Machine-learning estimates, not calculations

compound; symmetry; case; functional; result
hafnium dioxide; Pca2₁, orthorhombic; pair made of the Co interstitial and interstitial O; ML-HSE06; pair binding energy ((Coᵢ-Oᵢ)⁺³ formed from Coᵢ⁺³ + Oᵢ⁰, energy cost of separating the pair) 0.27 eV
3C-SiC; F-43m; Sc on C's site next to interstitial Li; ML-estimated HSE06; pair binding energy ((Sc_C-Liᵢ)⁺² formed from Sc_C⁺¹ + Liᵢ⁺¹, energy cost of separating the pair) 0.39 eV